| formula | theory | remark | dielectric constant κ (static) |
|---|---|---|---|
| amorphous Ge₀.₇₉W₀.₁₇Ga₀.₀₄O₂.₁₅ | ML-DFT (r2SCAN) | a learned potential made the glass | 6.37 |
| amorphous Ge₁₂Se₅₅Te₃₃ | ML-DFT (r2SCAN) | a learned potential made the glass | 15.7 |
| amorphous Ta86Si14 oxide | ML-DFT (r2SCAN) | a learned potential made the glass | 15.6 |
| amorphous As₄₆Sb₃₂Se₂₂ | ML-DFT (r2SCAN) | a learned potential made the glass | 26.7 |